Surrogate-model predictions (not calculations):

ML-r2SCAN meta-GGA run on IrGe deposited on BAs(001) finished: specific interfacial energy = 0.85 J m⁻²
ML-r2SCAN meta-GGA run on AuSn deposited on GaP(110) finished: specific interfacial energy = 0.77 J m⁻²
ML-r2SCAN meta-GGA run on Ta2C deposited on AlGaAs2(001) finished: specific interfacial energy = 1.30 J m⁻²
ML-r2SCAN meta-GGA run on TiAl3 deposited on SiGe(001) finished: specific interfacial energy = 1.02 J m⁻²
ML-r2SCAN meta-GGA run on TiOs deposited on InGaP2(110) finished: specific interfacial energy = 0.89 J m⁻²
ML-r2SCAN meta-GGA run on ScSn2 deposited on ZnS(001) finished: specific interfacial energy = -0.49 J m⁻²
ML-r2SCAN meta-GGA run on Ca2In on GaSb(110) finished: specific interfacial energy = -0.94 J m⁻²
ML-r2SCAN meta-GGA run on ErZn12 deposited on O-terminated diamond(111) finished: specific interfacial energy = -3.89 J m⁻²